Estimates, from a fitted model

For each compound: ML-estimated band gap [eV]; ML-estimated formation enthalpy per atom [eV per atom]
TlYSe$_2$ is 1.54, -1.53
Na2PdN2 is 1.09, -0.15
Na2Ce3WO11 is 2.85, -3.03
Ba$_{0.97}$Sr$_{0.03}$Br$_2$ is 6.50, -2.62
Cu$_{0.1}$Te$_2$Ru$_{0.9}$ is 0.26, -0.38
RbSmHfSe4 is 1.68, -1.80
RuO$_{0.1}$S$_{1.9}$ is 1.38, -0.71
AlYO$_{14}$ is 3.24, -0.85
Cu$_4$RbN$_4$ is 1.53, 0.25
Ag0.95Na0.05ScW2O8 is 3.27, -2.36
La3In2Se7I is 1.76, -1.60
Nd$_2$SrO$_4$ is 4.87, -3.53
BaRbF$_3$ is 9.91, -3.64
Li$_{0.3}$K$_{0.7}$InTe$_2$ is 1.62, -0.77
TmHSeO$_5$ is 4.92, -1.95
AuLiPO$_4$ is 2.59, -1.84
Tl$_{0.2}$Li$_{0.8}$NiO$_2$ (R$\bar{3}$m, rhombohedral) is 0.75, -1.44
CdCaCsAsS$_5$ is 2.72, -1.06
SnSmCsSe$_4$ is 1.97, -1.34
Zn$_{0.96}$Ga$_{0.04}$Te is 2.20, -0.59
P$_3$IO$_4$ is 3.59, -1.33
KAsS$_2$O$_7$ is 5.13, -1.57
CaZr$_{0.6}$Mn$_{0.4}$N$_2$ is 1.29, -1.40
Nb$_3$HBr$_7$ is 1.21, -1.06